compound & symmetry & case & functional & ionisation energy of the defect's deepest level with respect to the closer band edge [eV] \\
\hline
tetragonal BaBiI$_{3}$Sr$_{2}$ & #123 & interstitial hydrogen & ML-r2SCAN, against HSE06's band edges & 0.427 \\
Sn3WO6 & C2/c & interstitial H & ML-r2SCAN+rVV10, against HSE06's band edges & 0.83 \\
Cu2InAlTe4 & I-4 & Mn on Cu's site & ML-r2SCAN+rVV10, against HSE06's band edges & 0.324 \\
orthorhombic AsSbZn$_{2}$ & #19 & interstitial hydrogen & ML-r2SCAN+rVV10, against HSE06's band edges & 0.219 \\
trigonal CdS (cadmium sulfide) & #154 & substitutional phosphorus on the sulfur site & ML-r2SCAN+rVV10, against HSE06's band edges & 0.86 \\
trigonal MgO$_{2}$Zn & #156 & substitutional fluorine on the oxygen site & ML-r2SCAN, against HSE06's band edges & 0.475 \\
cubic La$_{12}$O$_{20}$Si & #197 & substitutional gallium on the silicon site & ML-r2SCAN, against HSE06's band edges & 0.84 \\
Cu2GaAlTe4 & Pmn21 & interstitial H & ML-r2SCAN, against HSE06's band edges & 0.388 \\
BeSiAs2 & Pmc21 & interstitial Cu & ML-r2SCAN, against HSE06's band edges & 0.240 \\
Ba2V2O7 & P-1 & Hf on V's site & ML-r2SCAN, against HSE06's band edges & 1.74 \\
Zr8O8TeSe3S4 & P4mm & interstitial H & ML-r2SCAN+rVV10, against HSE06's band edges & 0.189 \\
orthorhombic Se$_{5}$Th$_{2}$ & #60 & substitutional tungsten on the thorium site & ML-r2SCAN, against HSE06's band edges & 0.415 \\
MgSiO3 & C2/c & interstitial Ne & ML-r2SCAN, against HSE06's band edges & 1.12 \\
orthorhombic GeS$_{2}$ (germanium disulfide) & #72 & substitutional aluminum on the germanium site & ML-r2SCAN+rVV10, against HSE06's band edges & 0.71 \\
As2Te3 & P21/m & interstitial H & ML-r2SCAN+rVV10, against HSE06's band edges & 0.202 \\
cubic Cs$_{2}$O$_{3}$Sn$_{2}$ & #199 & substitutional barium on the cesium site & ML-r2SCAN, against HSE06's band edges & 0.483 \\
orthorhombic AsIn$_{4}$P$_{3}$S$_{4}$Zn$_{4}$ & #25 & substitutional copper on the zinc site & ML-r2SCAN, against HSE06's band edges & 0.56 \\
monoclinic Cu$_{2}$MgSSe$_{3}$Si & #8 & interstitial lithium & ML-r2SCAN+rVV10, against HSE06's band edges & 0.305 \\
tetragonal HgS$_{2}$Zn & #115 & substitutional sodium on the mercury site & ML-r2SCAN, against HSE06's band edges & 0.240 \\
LiAlTe2 & I-42d & Mg on Al's site & ML-r2SCAN, against HSE06's band edges & 0.464 \\
orthorhombic HgS$_{4}$Zn$_{3}$ & #31 & substitutional phosphorus on the sulfur site & ML-r2SCAN, against HSE06's band edges & 0.72 \\
monoclinic Ba$_{2}$O$_{3}$Zn & #15 & interstitial copper & ML-r2SCAN, against HSE06's band edges & 1.46 \\
CdAsP & Pna21 & interstitial Co & ML-r2SCAN, against HSE06's band edges & 0.59 \\
hexagonal BaMgOTe & #186 & substitutional copper on the magnesium site & ML-r2SCAN, against HSE06's band edges & 1.11 \\
GeAsSe & Pnna & interstitial Cl & ML-r2SCAN+rVV10, against HSE06's band edges & 0.87 \\
MgTe & F-43m & interstitial O & ML-r2SCAN, against HSE06's band edges & 1.07 \\
hexagonal Al$_{2}$As$_{4}$CdSi & #173 & substitutional beryllium on the aluminum site & ML-r2SCAN+rVV10, against HSE06's band edges & 0.217 \\
CuAu$_2$TaTe$_4$ & P$\bar{4}$2m, no. 111 & interstitial manganese & ML-r2SCAN+rVV10, against HSE06's band edges & 0.438 \\
Sn3SiO8 & R-3 & interstitial Li & ML-r2SCAN, against HSE06's band edges & 0.293 \\
rhombohedral Bi$_{3}$ScTe$_{6}$ & #148 & substitutional tin on the bismuth site & ML-r2SCAN, against HSE06's band edges & 0.396 \\
hexagonal AlNbO$_{3}$ & #187 & interstitial hydrogen & ML-r2SCAN, against HSE06's band edges & 0.91 \\
hexagonal Br$_{3}$LiPb$_{3}$Se$_{4}$Si & #173 & substitutional vanadium on the selenium site & ML-r2SCAN, against HSE06's band edges & 1.19 \\